- Cs6Rb9Na5Te6S4 (Ibam): ML-r2SCAN+rVV10 (remark: without LO-TO splitting) maximum zone-center phonon frequency (no LO-TO splitting) 242 cm-1